# Values estimated by a neural network for known or invented materials (not first-principles results)

We ran ML-DFT (r2SCAN) on Ag<sub>2</sub>HF<sub>3</sub> (P-1, #2) and found that its m<sub>h</sub>* is 6 m_0. We ran ML-DFT (r2SCAN) on magnesium hydride (Pnma, #62) and found that its m<sub>h</sub>* is 1.1 m_0. When TiHfO<sub>4</sub> (I-4m2, #119) is calculated with ML-DFT (r2SCAN), the m<sub>h</sub>* is 2.5 m_0. When NiH<sub>29</sub>C<sub>24</sub>N<sub>15</sub> (P-1, #2) is calculated with ML-r²SCAN+rVV10, the m<sub>h</sub>* is 10 m_0. We ran ML-DFT (r2SCAN) on Bi<sub>2</sub>OTeF<sub>2</sub> (P6<sub>3</sub>/m, #176) and found that its m<sub>h</sub>* is 1.1 m_0. When Rb<sub>2</sub>CdBr<sub>4</sub> (P2<sub>1</sub>/m, #11) is calculated with ML-r²SCAN+rVV10, the m<sub>h</sub>* is 1.7 m_0. We ran ML-DFT (r2SCAN) on Na<sub>2</sub>MnCr<sub>2</sub>O<sub>8</sub> (P-1, #2) and found that its m<sub>h</sub>* is 8 m_0. When BaMg3O4 (P4/nmm) is calculated with ML-DFT (r2SCAN), the m<sub>h</sub>* is 1.7 m_0. When ZnMnRuO<sub>6</sub> (P4<sub>2</sub>nm, #102) is calculated with ML-r²SCAN+U, the m<sub>h</sub>* is 3 m_0. When BaSrCu<sub>2</sub>S<sub>3</sub> (P2<sub>1</sub>/m, #11) is calculated with ML-DFT (r2SCAN), the m<sub>h</sub>* is 1.1 m_0. When NaS2O7 (Ama2) is calculated with ML-DFT (r2SCAN), the m<sub>h</sub>* is 18 m_0. When Cs<sub>3</sub>In<sub>2</sub>As<sub>3</sub> (P6<sub>3</sub>mc, #186) is calculated with ML-r²SCAN+rVV10, the m<sub>h</sub>* is 0.9 m_0. We ran ML-r²SCAN+U on NaLiNiO<sub>3</sub> (C2/c, #15) and found that its m<sub>h</sub>* is 3.0 m_0. When Ca3PdAs2 (Pnma) is calculated with ML-r²SCAN+rVV10, the m<sub>h</sub>* is 0.4 m_0. When Se<sub>24</sub>H<sub>36</sub>Cl<sub>2</sub>O<sub>6</sub> (P-1, #2) is calculated with ML-r²SCAN+rVV10, the m<sub>h</sub>* is 5 m_0. We ran ML-r²SCAN+rVV10 on Hf3P6BrO18F7 (Cc) and found that its m<sub>h</sub>* is 16 m_0. When Rb4ZnBi2 (R-3m) is calculated with ML-r²SCAN+rVV10, the m<sub>h</sub>* is 2.6 m_0. When O<sub>38</sub>H<sub>32</sub>Cl<sub>4</sub>Si<sub>2</sub> (P-1, #2) is calculated with ML-r²SCAN+rVV10, the m<sub>h</sub>* is 28 m_0. When Rb<sub>10</sub>Ca<sub>2</sub>Mg<sub>3</sub>Sn<sub>5</sub>Te<sub>20</sub> (P-1, #2) is calculated with ML-r²SCAN+rVV10, the m<sub>h</sub>* is 2.6 m_0. We ran ML-r²SCAN+rVV10 on Ca<sub>2</sub>Sn(Ti<sub>4</sub>)(OH)<sub>6</sub>·6H<sub>2</sub>O (P-1, #2) and found that its m<sub>h</sub>* is 13 m_0. We ran ML-r²SCAN+rVV10 on Ba<sub>3</sub>Zr<sub>2</sub>S<sub>7</sub> (C2/m, #12) and found that its m<sub>h</sub>* is 1.5 m_0. We ran ML-r²SCAN+U on CaZnCo(PO<sub>4</sub>)<sub>2</sub> (P-1, #2) and found that its m<sub>h</sub>* is 17 m_0. We ran ML-DFT (r2SCAN) on AgSnSeF (P4/nmm, #129) and found that its m<sub>h</sub>* is 0.5 m_0. We ran ML-r²SCAN+rVV10 on ErMo(CN)8·4H2O (P4/nmm) and found that its m<sub>h</sub>* is 17 m_0.